Estimated by a model fitted to DFT

YGa₂(10-11)/PtTe₂(0001)
functional: ML-r2SCAN+rVV10
interfacial work of separation: 0.95 J/m2

InBi(001)/Zr₂InN(10-10)
functional: ML-r2SCAN+rVV10
interfacial work of separation: 1.2 J/m2

Mg₂PN₃(100)/GaAs(100)
functional: ML-r2SCAN+rVV10
interfacial work of separation: 0.9 J/m2

TiB₂(10-11)/SiC(110) (F-43m)
functional: ML-r2SCAN+rVV10
remark: this method failed a lab check: work of separation
interfacial work of separation: 3.53 J/m2

Sc₃InN(100)/AuSn₄(010)
functional: ML-r2SCAN+rVV10
interfacial work of separation: 2.01 J/m2

Pa(101)/Pr(0001)
functional: ML-r2SCAN+rVV10
interfacial work of separation: 2.43 J/m2

Pm-3m BaMoO3(110) on P4/mmm TiAl(110)
functional: ML-r2SCAN+rVV10
interfacial work of separation: 2.3 J/m2

R-3m SrZrN2(10-14) on Fm-3m Rb2O(110)
functional: ML-r2SCAN+rVV10
interfacial work of separation: 0.7 J/m2

V₂B₃(010)/Sb(0001)
functional: ML-r2SCAN+rVV10
interfacial work of separation: 2.05 J/m2

Mg₂Ge(110)/SiGe(110)
functional: ML-r2SCAN+rVV10
interfacial work of separation: 1.68 J/m2

ErMg(100)/Ba₄Sb₂O(001)
functional: ML-r2SCAN+rVV10
remark: this method failed a lab check: work of separation
interfacial work of separation: 1.1 J/m2

Hf₂Ge(101)/NaRhO₂(10-14)
functional: ML-r2SCAN+rVV10
remark: this method failed a lab check: work of separation
interfacial work of separation: 2.6 J/m2

Cmcm CaAg(001) on Pmmn Ag3Sn(100)
functional: ML-r2SCAN+rVV10
interfacial work of separation: 1.66 J/m2

R-3m Sr3P2O8(0001) on R-3c Al2O3(01-12)
functional: ML-r2SCAN+rVV10
interfacial work of separation: 1.26 J/m2

Fe(110) in contact with HfN(001)
functional: ML-r2SCAN+rVV10
remark: this method has passed no lab check, and failed one on pairs that react
interfacial work of separation: 3.14 J/m2

Na(110) in contact with NiGe(111)
functional: ML-r2SCAN+rVV10
remark: this method has passed no lab check, and failed one on pairs that react
interfacial work of separation: 1.3 J/m2